At the ML-r²SCAN+rVV10 level, amorphous W60Nb20Zr15La5 oxide (remark: a learned potential made the glass) shows an energy of formation ΔE$_f$ of -2.57 eV/atom.

According to ML-r²SCAN+rVV10, amorphous Ti73Si27 oxide (remark: a learned potential made the glass) has an energy of formation ΔE$_f$ of -3.18 eV/atom.

According to ML-r²SCAN+rVV10, tantalum barium oxide glass (Ta$_{0.68}$Ba$_{0.32}$O$_{2.02}$) (remark: a learned potential made the glass) has an energy of formation ΔE$_f$ of -3.18 eV/atom.

According to ML-r²SCAN+rVV10, P-Al-O glass (cation ratio P:Al = 80:20) (remark: a learned potential made the glass) has an energy of formation ΔE$_f$ of -2.47 eV/atom.